Estimates for ideal, clean interfaces

Pd₇Se₄ (010) grown on YbHg (100); ML-r2SCAN+rVV10; work per unit area to separate the interface into two free surfaces 3.06 J/m2
AuSn₄ (010) grown on MgTa₂O₆ (100); ML-r2SCAN+rVV10 (remark: this method failed a lab check: work of separation); work per unit area to separate the interface into two free surfaces 0.41 J/m2
Fm-3m Mg2Sn(111) on P-3m1 SrMg2Bi2(0001); ML-r2SCAN+rVV10; work per unit area to separate the interface into two free surfaces 1.31 J/m2
Ti (0001) grown on CuAl₂ (101); ML-r2SCAN+rVV10; work per unit area to separate the interface into two free surfaces 3.58 J/m2
Zr₃AlN (010) grown on ThNiSn (110); ML-r2SCAN+rVV10 (remark: this method failed a lab check: work of separation); work per unit area to separate the interface into two free surfaces 3.28 J/m2
Ta (110) grown on hexagonal CdSe (112̄0); ML-r2SCAN+rVV10 (remark: this method failed a lab check: work of separation); work per unit area to separate the interface into two free surfaces 2.14 J/m2
cubic TaN (100) grown on Mg (0001); ML-r2SCAN+rVV10; work per unit area to separate the interface into two free surfaces 1.45 J/m2
Cr₅B₃ (112) grown on AlNbO₄ (001); ML-r2SCAN+rVV10 (remark: this method failed a lab check: work of separation); work per unit area to separate the interface into two free surfaces 1.72 J/m2